ML-r2SCAN predicts that LaMn5Pt2 (I4/mmm) has an elastic constant (C11) of 152 GPa.

ML-r2SCAN gives Cu4Au4Te (C2/m) an interband ε2 (3 eV) of 9.9.

ML-r2SCAN gives Ho2ZnGe2 (I4/m) an interband ε2 (0.75 eV) of 25.2.

ML-r2SCAN gives Ca2TeO5 (P2_1/c) a Poisson ratio of 0.268.

ML-r2SCAN+rVV10 gives MgSb2Se4 (C2/m) (at 300 K) a frequency below which heat is carried (90%) of 94 cm-1.

ML-r2SCAN predicts that Na2O2H2SeCl4 (Cmc2_1) has a bulk over shear modulus of 2.06.

ML-r2SCAN gives Rb2AlWO4(AsO4) (Ibca) a hole density of states mass of 12.8 m_e.

ML-r2SCAN+rVV10 gives CsK7SiSeS5 (C2) an isochoric specific heat at 298 K of 0.530 J/(g K).